{"compound": "a-SiO₂/(Sn,Sm)Ox/a-HfO₂ (Sn:Sm = 75:25 in the interlayer)", "method": "ML-r2SCAN meta-GGA", "remark": "a learned potential made the glass; this method failed a lab check; the HfO2 is largely crystalline", "threshold voltage shift [V]": -0.14}